# Predictions of a model fitted to DFT for materials that may not exist (not first-principles results)

| Formula | Space group | Theory | Result |
|---|---|---|---|
| Sc2NbVIr4Sb4 | I-4 | ML-r²SCAN | ε_∞ 19 |
| TiO2(100) [P42/mnm] with a SrF2(110) overlayer | - | ML-r2SCAN+rVV10 with HSE06 band edges | valence-band edge of SrF2 above that of TiO2 -1.8 eV |